Output of a DFT surrogate for materials that may not exist (not first-principles results).

With ML-r2SCAN, we obtain for weberite-type Tb3NbO7 (remark: 4f levels left out) a predicted dE_g^dir/d ln V of 0.0 eV.